melt-quenched amorphous Si10.8Ta9.2Ti6Ge5.7O68.2
functional: ML-r2SCAN+rVV10
remark: a learned potential made the glass
E-modulus: 70 GPa

melt-quenched amorphous Zr12.4Si12.1Hf4.6Ta3.6O67.3
functional: ML-r2SCAN+rVV10
remark: a learned potential made the glass
E-modulus: 96 GPa

Rh3PdSn2 (space group Pmc21)
functional: ML-r²SCAN
estimated energy band gap: 0.00 eV

wurtzite-type AlN (10−10)/TiAl (101) interface
functional: ML-r2SCAN+rVV10
remark: this method failed a lab check
ideal work of separation: 2.56 J/m2

a-SiO2/(Pb,Ba)Ox/a-HfO2 (Pb:Ba = 75:25 in the interlayer)
functional: ML-r²SCAN
remark: a learned potential made the glass; this method failed a lab check; the HfO2 is largely crystalline
ΔVT: -1.106 V

AlAs0.1875Sb0.8125/AlP0.6875Sb0.3125 on InSb(110)
functional: ML-HSE06 + spin-orbit coupling
remark: this method failed a lab check
conduction-band offset (AlP0.6875Sb0.3125 minus AlAs0.1875Sb0.8125): -0.81 eV

InSeI (space group Pca21)
functional: ML-HSE06
estimated energy band gap: 2.40 eV

KTlFe2Cl8 (space group C2/m)
functional: ML-r2SCAN+U+rVV10
electron band mass: 38 m₀

shcherbinaite-type V2O5 (001)/Re (0001) interface
functional: ML-r2SCAN+rVV10 with HSE06 band edges
Schottky barrier Φn: 0.46 eV

tetragonal Na4OAt2 (space group I4/mmm, no. 139), nickel-on-astatine substitution, at the chemical potential limit most favorable to the defect
functional: ML-r2SCAN with HSE06 band edges
remark: further charges may be stable
defect formation enthalpy with the Fermi energy at midgap: 1.67 eV

Ta2Se3 (10-1) [P21/m]/Ag2BaSnSe4 (001) [I222]
functional: ML-r2SCAN+rVV10
remark: this method failed a lab check
ideal work of separation: 0.34 J/m2

hexagonal LiBaAs (space group P-6m2, no. 187), oxygen-on-arsenic substitution
functional: ML-HSE06
remark: further charges may be stable
trap level Et − Ev (0/+): 1.14 eV

hexagonal Fe2(PoO3)3 (space group P63/m, no. 176), (10-10) facet, from the bulk band edges
functional: ML-HSE06
E_vac − E_VBM: 6.83 eV

Ta2O5/InGaSb2 heterojunction
functional: ML-r2SCAN with hybrid band edges
remark: a learned potential made the glass; this method failed a lab check
electron barrier height: 1.99 eV

CaGeN2 (110) [I-42d]/Pb2OClF (001) [Cmme], lattice match 2
functional: ML-r2SCAN+rVV10
remark: this method failed a lab check
ideal work of separation: 1.01 J/m2

orthorhombic Ca5Pd6P6 (space group Pmma, no. 51), (0 0 1) facet
functional: ML-r²SCAN
workfunction: 2.83 eV

ullmannite-type BiIrSe, fluorine-on-selenium substitution
functional: ML-DD-RSH-CAM
remark: further charges may be stable
trap level Et − Ev (0/+): 0.98 eV

Cd3GeSe2F6 (space group C2/m)
functional: ML-r²SCAN
electron band mass: 0.32 m₀

orthorhombic HgCdS2 (space group Pmc21, no. 26), (0 1 0) facet, from the bulk band edges
functional: ML-HSE06
E_vac − E_VBM: 6.39 eV

Li4Si2Br (space group Cmmm)
functional: ML-r²SCAN
incompressibility: 33.6 GPa

tetragonal Sr3Ca2O4Cl2 (space group I4/mmm, no. 139)
functional: ML-HSE06
optical dielectric constant: 3.08

ScIr–diamond (110) interface
functional: ML-r²SCAN
specific interfacial energy: 3.64 J/m2

rhombohedral Sr2Hf7O16 (space group R-3, no. 148), T/K = 300
functional: ML-r²SCAN
isotopically pure lattice thermal conductivity: 6.0 W/m·K

Nb2O5/4H-SiC heterojunction
functional: ML-r2SCAN with hybrid band edges
remark: a learned potential made the glass; this method failed a lab check
electron barrier height: -0.19 eV